# Approximate values from a learned model for known or invented materials (not first-principles results)

Task: estimate the ML-r²SCAN result for Rh₆PtAg₃In₃La₁₉ (space group P6₃/mmc).
Answer: 550 nm reflectance 55 %